Machine-learning estimates, not calculations

compound & functional & work of separation [J/m²] \\
\hline
Fm-3m Ni(110) on Pbcn Mo2C(101) & surrogate r2SCAN+rVV10 & 4.7 \\